Neural-network predictions (not first-principles results).

Formula	Symmetry	Method	Result
BiScS3	Pnma, #62	ML-r2SCAN and r2SCAN+rVV10	electronic polarizability 20 Å³ per formula unit
BaInSn	P2/m, #10	ML-r2SCAN meta-GGA	imaginary part of the interband dielectric function at 3 eV 15
Ga4CrCo3	P4/mmm, #123	ML-r2SCAN meta-GGA	degree of spin polarization of the current 1 %
In2AlN3	Cmc21, #36	ML-r2SCANh, of the electrons alone, at long wavelengths	refractive index anisotropy (Δn) 0.03